Read every value below as a machine-learned estimate of what the stated method would give, not as a calculation or measurement. Some random noise has been added.

Turning to the tungsten(110)/Ti-terminated Mn5Si3-structured pentatitanium trisilicide (0001) junction incorporating Cl at a coverage of 0.20 ML (remark: not checked against measurements), the ML-estimated DFT-r2SCAN relaxed work of separation (cost per unit area of detaching the film, with the impurity on the more favourable face) amounts to 1.7 J m-2.
For nickel monoaluminide (110) deposited over 5.9 atoms/nm² of Mg on anti-CdI2-structured tantalum hemicarbide (01-12) (remark: not checked against measurements), we find the ML-estimated DFT-r2SCAN relaxed work of separation (cost per unit area of detaching the film, with the impurity on the more favourable face) to be 1.7 J m-2.
Here the interfacial work of separation for cerium(111) on rock salt-structured zirconium carbide (001) with an amount of N equivalent to 1.25 ML between them (remark: this method has passed no lab check, and failed one on pairs that react) is given by ML-estimated r2SCAN+rVV10 as 1.48 J m-2.
For the film-substrate work of separation (including relaxation, with the impurity remaining on the surface where it is more stable) of the indium(101)-on-alumina(0001) (corundum type) interface carrying 3.8 atoms/nm² of Cl (remark: this method failed a lab check: a work of adhesion's change between two substrates), ML-estimated r2SCAN+rVV10 yields 1.0 J m-2.
Result for a film of Pt3Sn(111) on V-terminated aluminium diboride-structured vanadium diboride (0001) with 0.38 ML of S at the interface (remark: not checked against measurements), ML-estimated DFT-r2SCAN level, relaxed work of separation (impurity left on the energetically preferred surface): 1.4 J m-2.
For CuPd(110) bonded to spinel-structured zinc gallate (001) with 2.9 S atoms per square nanometre in between (remark: not checked against measurements), we find the ML-estimated DFT-r2SCAN work of separation after relaxation to be 0.4 J m-2.
Estimated relaxed adhesion energy (work per area to split the interface, minimized over which surface keeps the impurity) for a layer of thallium(0001) on a substrate of CrB-structured niobium monoboride (111) with C at an areal density of 8.5 nm^-2 sandwiched between them (remark: this method has passed no lab check, and failed one on pairs that react) (ML-estimated r2SCAN+rVV10): 1.1 J m-2.
The entry for silver(001)/C40-structured niobium disilicide (11-21) with F at 1/2 monolayer coverage between film and substrate (remark: not checked against measurements) records the ML-estimated DFT-r2SCAN relaxed separation energy per unit area as about 0.7 J m-2.
Result for antimony(0001) on B-terminated aluminium diboride-structured zirconium diboride (0001) with N at 3.8 atoms per nm² trapped beneath the film (remark: this method has passed no lab check, and failed one on pairs that react), ML-estimated r2SCAN+rVV10 level, relaxed work of adhesion: 1.1 J m-2.
Q: What is the ML-estimated r2SCAN+rVV10 relaxed work of adhesion for Ta-terminated CuAl2-structured ditantalum boride (001) coated with yttrium(0001), with Mn at 1.33 monolayer coverage at the boundary (remark: this method has passed no lab check, and failed one on pairs that react)? A: 4.0 J m-2.
Turning to the gold(001)/Fe2P-structured palladium silicide (0001) interface with Cl at an areal density of 9.2 nm^-2 (remark: not checked against measurements), the ML-estimated DFT-r2SCAN relaxed separation energy per unit area amounts to 0.2 J m-2.
For tantalum nitride (10-11) (ε-TaN type) coated with tin(100), with 1.00 ML of B at the boundary (remark: this method has passed no lab check, and failed one on pairs that react), the impurity-modified work of separation at the ML-estimated r2SCAN+rVV10 level of theory is 1.43 J m-2.
Based on ML-estimated DFT-r2SCAN, the relaxed adhesion energy (work per area to split the interface, minimized over which surface keeps the impurity) for the indium(101)/TiO2-terminated cubic perovskite-structured strontium titanate (001) boundary decorated with 1.2e15 O atoms per square centimetre (remark: not checked against measurements) is estimated at about 1.6 J m-2.
